Throughout this document, values are a machine-learned model's estimates of what the named functional would produce, not calculations or measurements. Some random noise has been added.

Within estimated HSE06 hybrid DFT, the binding energy (positive if they attract) (between neutral defects) for a hafnium–tantalum defect pair (Hf_i–Ta_Sn) in rutile SnO2 (P42/mnm, #136) comes to about -0.6 eV.
If you need the impurity-modified work of separation for a layer of Mo(110) on a substrate of NbC(001) with 5.0e14 carbon atoms per square centimetre sandwiched between them (remark: not checked against measurements), estimated r2SCAN meta-GGA gives 2.4 J m⁻².
The estimated HSE06 hybrid DFT value of the binding energy (positive if they attract) (between neutral defects) for a complex of a substitutional tellurium dopant and zinc at an interstitial site in diamond cubic Si (Fd3̄m, #227) is 0.2 eV.
Property: film-substrate work of separation (including relaxation, with the impurity remaining on the surface where it is more stable); system: the TiN(001)/Mo-terminated Mo3Si(110) junction incorporating boron at an areal density of 11.9 nm^-2 (remark: this method has passed no lab check, and failed one on pairs that react); estimated r2SCAN+rVV10 value: 2.0 J m⁻².
Evaluating the complex binding energy (positive if bound) for neutral defects for zinc replacing indium complexed with the lithium interstitial (Zn_{In}–Liᵢ) in InP with estimated HSE06 hybrid DFT gives 1.65 eV.
The work of separation after relaxation for Ni(111) deposited over 1.1e15 atoms/cm² of chlorine on KTaO3(110) (remark: this method failed a lab check: a work of adhesion's change between two substrates), according to estimated r2SCAN+rVV10, is 0.5 J m⁻².
For Cu(001) bonded to polar orthorhombic hafnia-structured HfO2(110) with 6.8 sulfur atoms per square nanometre in between (remark: this method failed a lab check: a work of adhesion's change between two substrates), the estimated r2SCAN+rVV10 relaxed work of separation is 0.7 J m⁻².
We consider the (La_{Si}–Ta_{Si}) defect complex in beta-silicon nitride, for which the estimated HSE06 hybrid DFT E_b for neutral pair from neutral constituents (positive means attraction) is 4.4 eV.
For a P–Ge defect pair ($\mathrm{P_{O}}$–$\mathrm{Ge_{Y}}$) in C-type Y$_2$O$_3$, the estimated HSE06 hybrid DFT E$_{bind}$ for neutral pair from neutral constituents (positive if bound) is 5.2 eV.
